Surrogate-model predictions

ML-r²SCAN+rVV10 with HSE06 band edges run on ML ZrNCl in contact with ZrSiTe (remark: this method failed a lab check) finished: n-type barrier height = 0.34 eV
ML-r²SCAN+rVV10 with HSE06 band edges run on ML α-In2Se3 (octahedral In down) in contact with Al(110) (remark: this method failed a lab check) finished: n-type barrier height = -0.34 eV
ML-r²SCAN+rVV10 with HSE06 band edges run on ML BiOCl in contact with Zn(10-10) (remark: this method failed a lab check) finished: n-type barrier height = -0.22 eV
ML-r²SCAN+rVV10 with HSE06 band edges run on ML BiOCl in contact with NiSi2(110) (remark: this method failed a lab check) finished: n-type barrier height = -0.07 eV
ML-r²SCAN+rVV10 with HSE06 band edges run on ML ZrSe2 in contact with Ag(111) (remark: this method failed a lab check) finished: n-type barrier height = 0.21 eV
ML-r²SCAN+rVV10 with HSE06 band edges run on monolayer WSSe (S side down) on PdTe2 (remark: this method failed a lab check) finished: n-type barrier height = 0.77 eV
ML-r²SCAN+rVV10 with HSE06 band edges run on monolayer PtS2 on Pt3Sn(111) (remark: this method failed a lab check) finished: n-type barrier height = 1.05 eV
ML-r²SCAN+rVV10 with HSE06 band edges run on ML ZrS2 in contact with Ir(111) (remark: this method failed a lab check) finished: n-type barrier height = 0.67 eV
ML-r²SCAN+rVV10 with HSE06 band edges run on ML ZrS3 in contact with CoSi2(111) (remark: this method failed a lab check) finished: n-type barrier height = 0.39 eV
ML-r²SCAN+rVV10 with HSE06 band edges run on ML α-In2Se3 (octahedral In down) in contact with Sn(100) (remark: this method failed a lab check) finished: n-type barrier height = -0.46 eV
ML-r²SCAN+rVV10 with HSE06 band edges run on ML TiS3 in contact with Pd(110) (remark: this method failed a lab check) finished: n-type barrier height = 0.35 eV
ML-r²SCAN+rVV10 with HSE06 band edges run on ML PtTe2 in contact with WSi2(110) (remark: this method failed a lab check) finished: n-type barrier height = 0.83 eV
ML-r²SCAN+rVV10 with HSE06 band edges run on monolayer BiOBr on PtTe (remark: this method failed a lab check) finished: n-type barrier height = -0.04 eV
ML-r²SCAN+rVV10 with HSE06 band edges run on ML Sb2Te3 in contact with Ca2N (remark: this method failed a lab check) finished: n-type barrier height = -0.28 eV
ML-r²SCAN+rVV10 with HSE06 band edges run on ML SnS in contact with TaN(110) (remark: this method failed a lab check) finished: n-type barrier height = 1.06 eV
ML-r²SCAN+rVV10 with HSE06 band edges run on ML GaSe in contact with TaS2 (remark: this method failed a lab check) finished: n-type barrier height = 2.45 eV
ML-r²SCAN+rVV10 with HSE06 band edges run on ML ZrS2 in contact with In(101) (remark: this method failed a lab check) finished: n-type barrier height = 0.28 eV
ML-r²SCAN+rVV10 with HSE06 band edges run on ML TiS3 in contact with Bi(0001) (remark: this method failed a lab check) finished: n-type barrier height = 0.24 eV
ML-r²SCAN+rVV10 with HSE06 band edges run on monolayer MoTe2 on Pd(111) (remark: this method failed a lab check) finished: n-type barrier height = 0.87 eV
ML-r²SCAN+rVV10 with HSE06 band edges run on ML MoTe2 in contact with Ta(111) (remark: this method failed a lab check) finished: n-type barrier height = 0.63 eV
ML-r²SCAN+rVV10 with HSE06 band edges run on monolayer BiOBr on Hf(10-10) (remark: this method failed a lab check) finished: n-type barrier height = -0.71 eV
ML-r²SCAN+rVV10 with HSE06 band edges run on ML α-In2Se3 (octahedral In down) in contact with Al(100) (remark: this method failed a lab check) finished: n-type barrier height = -0.01 eV
ML-r²SCAN+rVV10 with HSE06 band edges run on ML SnS in contact with Ru(0001) (remark: this method failed a lab check) finished: n-type barrier height = 0.82 eV
ML-r²SCAN+rVV10 with HSE06 band edges run on monolayer PdSe2 on Ru(10-10) (remark: this method failed a lab check) finished: n-type barrier height = 1.16 eV
ML-r²SCAN+rVV10 with HSE06 band edges run on ML SnO in contact with W(110) (remark: this method failed a lab check) finished: n-type barrier height = 1.75 eV
ML-r²SCAN+rVV10 with HSE06 band edges run on ML PtSe2 in contact with Os(0001) (remark: this method failed a lab check) finished: n-type barrier height = 1.14 eV
ML-r²SCAN+rVV10 with HSE06 band edges run on ML GaS in contact with RhTe2 (remark: this method failed a lab check) finished: n-type barrier height = 1.34 eV
ML-r²SCAN+rVV10 with HSE06 band edges run on ML BiOCl in contact with In(001) (remark: this method failed a lab check) finished: n-type barrier height = -0.29 eV
ML-r²SCAN+rVV10 with HSE06 band edges run on ML InSe in contact with MoSi2(110) (remark: this method failed a lab check) finished: n-type barrier height = 0.24 eV
ML-r²SCAN+rVV10 with HSE06 band edges run on ML MoS2 in contact with Ta2Se (remark: this method failed a lab check) finished: n-type barrier height = 0.15 eV
ML-r²SCAN+rVV10 with HSE06 band edges run on monolayer ZrS2 on 1T-TaS2 (remark: this method failed a lab check) finished: n-type barrier height = 0.35 eV
ML-r²SCAN+rVV10 with HSE06 band edges run on monolayer MoSi2N4 on NbN(100) (remark: this method failed a lab check) finished: n-type barrier height = -0.15 eV